| Crystal | Symmetry | Case | Theory | Remark | E(+1/0) - E_VBM [eV] |
|---|---|---|---|---|---|
| C6 N6 Pt1 Zn1 | Fm-3m | Si on the N site (Si_N) | ML-r2SCAN with HSE06 band edges | further charges may be stable | 2.63 |
| ordered In0.75Al0.25As | P-43m | As interstitial (As_i) | ML-hybrid DFT (HSE06) | further charges may be stable | 0.83 |
| As1 La1 Se1 Sr1 | R3m | Co on the La site (Co_La) | ML-hybrid DFT (HSE06) | further charges may be stable | 0.01 |
| Al7 S10 | R32 | Al-on-S antisite defect (Al_S) | ML-r2SCAN with HSE06 band edges | further charges may be stable | 2.17 |
| CuAlO2 (copper aluminum dioxide) | P63/mmc | Co on the Cu site (Co_Cu) | ML-hybrid DFT (HSE06) | further charges may be stable | 0.91 |
| ordered In0.5Al0.5As | I-42d | Ti on the Al site (Ti_Al) | ML-DD-RSH-CAM | further charges may be stable | 0.49 |
| Sr5Ge2N6 | C2/c | Lu on Sr's site | ML-r2SCAN with HSE06 band edges | further charges may be stable | 2.52 |
| MgMoO4 (magnesium molybdate) | C2/m | Tb on the Mg site (Tb_Mg) | ML-r2SCAN with HSE06 band edges | further charges may be stable; 4f levels left out | 3.86 |
| Ag1 Ge1 S3 Sc1 | Cmcm | Sr on the Ag site (Sr_Ag) | ML-r2SCAN+rVV10 with HSE06 band edges | further charges may be stable | 1.54 |
| Mg2 Na3 Np1 S6 | C2/m | vanadium on the Mg site | ML-r2SCAN with HSE06 band edges | further charges may be stable | 1.19 |
| Mg2 S1 Se2 Zn1 | Cmc21 | In on the Zn site (In_Zn) | ML-r2SCAN with HSE06 band edges | further charges may be stable | 3.02 |
| CaGeO3 | P-1 | Au on Ca's site | ML-hybrid DFT (HSE06) | further charges may be stable | 2.14 |
| Na1 S3 Ta1 | Pnma | W on the Ta site (W_Ta) | ML-r2SCAN with HSE06 band edges | further charges may be stable | 0.99 |
| Cr1 F12 O3 W2 | P21/c | O-on-F antisite defect (O_F) | ML-hybrid DFT (HSE06) | further charges may be stable | 1.99 |
| Al16 As16 Cd4 S3 Te1 | Pm | Al-on-Cd antisite defect (Al_Cd) | ML-r2SCAN with HSE06 band edges | further charges may be stable | 2.07 |
| Cd1 Hg1 Se4 Zn2 | I-42m | In on the Cd site (In_Cd) | ML-hybrid DFT (HSE06) | further charges may be stable | 1.43 |
| Ba2 N2 Zn1 | I4/mmm | O on the N site (O_N) | ML-r2SCAN with HSE06 band edges | further charges may be stable | 1.26 |
| Ga2 Lu3 Rb3 S5 Te7 | P31 | Cl on the Te site (Cl_Te) | ML-r2SCAN+rVV10 with HSE06 band edges | further charges may be stable | 0.81 |
| BN (boron nitride) | P63/mmc | C on the N site (C_N) | ML-r2SCAN+rVV10 with HSE06 band edges | further charges may be stable | 0.15 |
| Ag1 Al1 Cd2 O4 | I-42m | F on the O site (F_O) | ML-r2SCAN with HSE06 band edges | further charges may be stable | 1.34 |
| Cd1 Na2 Sn1 Te4 | I-42m | Ti on the Cd site (Ti_Cd) | ML-hybrid DFT (HSE06) | further charges may be stable | 0.74 |
| K1 La1 Na1 Nb1 O5 | P4/nmm | W on the Nb site (W_Nb) | ML-hybrid DFT (HSE06) | further charges may be stable | 4.08 |
| B6 Ga5 O18 Sc1 | P-3 | B-on-Sc antisite defect (B_Sc) | ML-hybrid DFT (HSE06) | further charges may be stable | 1.04 |
| Hf2 N2 Se1 | P-3m1 | vacant Se site (Va_Se) | ML-hybrid DFT (HSE06) | further charges may be stable | 1.35 |